Estimates, from a fitted model

# ML-estimated low-frequency dielectric constant; ML-estimated coefficient of thermal conductivity [W/(m K)]; ML-estimated volume per atom [Å³]; ML-estimated fundamental band gap [electronvolts]; ML-estimated highest optical phonon frequency [cm^-1]
YbZnO3 | 18 5.0 11.70 3.34 640
Hf3PtSe8 | 23 3.7 23.5 0.85 230
AgTa0.61Nb0.39O3 | 400 2.0 12.19 2.85 800
Ca0.88Be0.12O | 12 7.6 13.15 6.68 560
KTa0.3V0.001O3.699 | 7.4 1.0 15.49 3.71 1000
Pbam CeBa2S4 | 17 1.0 28.3 2.34 330
RbBeF3 | 5.1 2.1 16.19 10.27 810
Ama2 KCa4Ga3O9 | 11 2.8 14.16 4.68 740
Ti2V2S2O13 | 14 2.3 12.56 1.98 1200
NdReWO8 | 13 1.7 15.03 2.91 1100
SrMg(GeO3)2 | 9 3.8 12.48 5.24 890
EuAlTe3 | 13 0.9 32.8 1.13 280
Ba2ZnTeO6 | 16 3.1 13.65 3.66 720
Na4Br1.8I0.2O | 8 1.3 22.4 3.64 400
CaNbS2N | 30 2.6 18.01 1.42 670
V2S2O3 | 8 2.9 15.52 1.00 860
SrTi2ZnS6 | 39 0.8 20.8 1.17 430
Ca5Ta4O15 | 36 1.8 12.55 4.47 900
Sr3O4 | 13 2.8 16.31 3.81 560
R-3c Ti1.98Y0.02O3 | 22 4.5 10.51 0.23 660
CaLaAlO4 | 20 3.6 12.39 5.71 720
lithium aluminum disulfide | 6.7 10 19.69 4.84 470
Pnma Ca0.91Sr0.09MnO3 | 39 3.0 10.49 1.49 740
Mn3Tl2Se4 | 23 1.0 24.8 1.50 220